Approximate values from a learned model for possibly hypothetical materials (not calculations).

Ti in P63/mmc, dilute Ca solute
functional: ML-r2SCAN
solution enthalpy referenced to the pure solute element: 2.17 eV

Sr5Si2ClF in I4/mcm
functional: ML-r2SCAN
formation energy: -1.43 eV/atom

F3Pt2Zn2 in Immm, no. 71
functional: ML-r2SCAN
predicted bandgap energy: 0.00 eV

YIn on InGaAs2(001)
functional: ML-r2SCAN
specific interfacial energy: -0.95 J m⁻²

SbAs in F-43m, no. 216
functional: ML-HSEsol
remark: without LO-TO splitting
ω_max(Γ): 192 cm^-1

Cu2CdO4 in I41/a, no. 88, neutral missing O atom (VO), O-rich conditions
functional: ML-r2SCAN
defect formation energy: 1.82 eV

P63/mmc BN(0001) on Cc Cu2SiSe3(010)
functional: ML-r²SCAN+rVV10 with HSE06 band edges
valence band offset of BN with respect to Cu2SiSe3: -1.20 eV

Y2CoIrGa in Imm2, no. 44
functional: ML-r2SCAN
shear modulus: 39.3 GPa

bilayer of TaCo2Se3
functional: ML-r²SCAN+rVV10
remark: this method failed a lab check
work of separation W_sep: 0.328 J m⁻²

amorphous Al29Te71
functional: ML-r²SCAN+rVV10
remark: a learned potential made the glass
volumetric mass density: 4.90 g/cm³

La in P63/mmc, no. 194, arsenic dissolved at low concentration
functional: ML-r2SCAN
solution enthalpy referenced to the pure solute element: -2.36 eV

Mo3Tc on amorphous HfSiO4
functional: ML-r2SCAN
remark: a learned potential made the glass; this method failed a lab check
gate electrode EWF: 4.15 eV

BaTl2F8 in I422, no. 97
functional: ML-r2SCAN
effective mass (holes): 7.2 mₑ

Br-doped Cu at 550 K
functional: ML-r2SCAN
free energy change per solute atom on segregation from the bulk to grain boundaries: -1.14 eV

BaTi6O12 in P-1, no. 2, (1-12) surface plane
functional: ML-r²SCAN+U+rVV10
ionisation energy: 4.04 eV

Ag4ZnSi2S7 in Cc, no. 9, missing S atom (VS)
functional: ML-r²SCAN with HSE06 band edges
remark: further charges may be stable
acceptor ionization energy (0/-1): 2.16 eV

SrCaU2O8 in Pm
functional: ML-r2SCAN
effective mass of electrons: 11.9 mₑ

Ba4Cr2WTeO12 in C2/c, no. 15
functional: ML-r²SCAN+U
formation energy: -2.62 eV/atom

LaAl31N32 in P-43m, no. 215
functional: ML-r2SCAN
formation energy: -1.56 eV/atom

Mn-doped Co at 650 K
functional: ML-r2SCAN
free energy change per solute atom on segregation from the bulk to grain boundaries: -0.25 eV

glassy Hf0.57Al0.43OxNy (N/(N+O) = 0.5)
functional: ML-r²SCAN+rVV10
remark: a learned potential made the glass
Young's modulus: 170 GPa

R-3 CaPtF6(01-12) on C2/c Cu6Sn5(110)
functional: ML-r²SCAN+rVV10
remark: this method failed a lab check
W_sep: 0.90 J m⁻²

fcc Co(111)/trigonal PtS2(0001)
functional: ML-r²SCAN+rVV10
remark: this method failed a lab check
W_sep: 1.65 J m⁻²

Si in P63/mmc, no. 194, substitutional Al (AlSi)
functional: ML-r²SCAN with HSE06 band edges
remark: further charges may be stable
acceptor ionization energy (0/-1): 0.03 eV

CaV12Cu4Ge4P3 in C2/m, no. 12
functional: ML-HSE06
predicted bandgap energy: 0.00 eV

Pd2FeSi in Pmmm, no. 47
functional: ML-r2SCAN
unscreened plasma frequency: 3.93 eV

glassy Pb0.59Mg0.41O
functional: ML-r²SCAN+rVV10
remark: a learned potential made the glass
Young's modulus: 46.2 GPa

junction between Bi0.5La0.5ScO3 and NaSb0.5Ta0.5O3, strained to K0.5Na0.5Ta0.5Nb0.5O3 (001)
functional: an ML model of a dielectric-dependent hybrid + SOC
remark: this method failed a lab check
valence band offset of La0.5Bi0.5ScO3 with respect to NaTa0.5Sb0.5O3: 1.34 eV

Sr2SnO4 in P42/ncm, no. 138, H interstitial (H(i))
functional: an ML model of the study of a defect (r²SCAN, against HSE06's band edges, with one trapped carrier's self-interaction removed)
remark: further charges may be stable
E_form (mid-gap Fermi level, growth conditions favoring the defect): 0.41 eV

glassy Ge1S3Si5Te91
functional: ML-r²SCAN+D3
remark: a learned potential made the glass
predicted band gap excluding tail states: 0.89 eV

hexagonal TaB2(10-11)/cubic RuSi(110)
functional: ML-r²SCAN+rVV10
remark: this method failed a lab check
W_sep: 3.15 J m⁻²

Rb2ZnSiS4 in I-4, (101) surface
functional: ML-r2SCAN
γ_surf: 0.29 J m⁻²